Calculated results with some random noise added

formula & space group & system & functional & result \\
\hline
C1 Si1 & F$\bar{4}$3m & migration of the H interstitial, 3C, charge state +1 & approximate HSE06 & migration barrier in all three dimensions 0.71 eV \\
bixbyite Y$_2$O$_3$ & - & defect pair of F at the O position and Si at the Y position (FO–SiY) & approximate HSE06 & E(3+/2+) - E$_{VBM}$ 0.71 eV \\
monoclinic HfO$_2$ & P2$_1$/c & defect pair of Sr at the Hf position and Ti at the Hf position (SrHf–TiHf) & approximate HSE06 & E$_b$ (positive if bound) for E$_F$ = E$_v$ + E$_g$/2 0.66 eV \\
hexagonal GaN & - & defect pair of Mn at the Ga position and a Ga monovacancy (MnGa–VGa) & approximate HSE06 & E$_b$ (positive if bound) for $\mathrm{Mn_{Ga}}$ (q = -1) + $\mathrm{V_{Ga}}$ (q = -1) → ($\mathrm{Mn_{Ga}}$–$\mathrm{V_{Ga}}$) (q = -2) 0.46 eV \\